Calculated results with some random noise added

According to approximate hybrid DFT (HSE06), a Ta-for-Hf substitution in monoclinic hafnium oxide has a trap level E_t − E_v (1-/0) of 5.19 eV.

At the approximate hybrid DFT (HSE06) level, the B-As pair (B_Si–As_Si) in silicon-I shows a binding energy E_b (positive if bound) for neutral defects of 2.01 eV.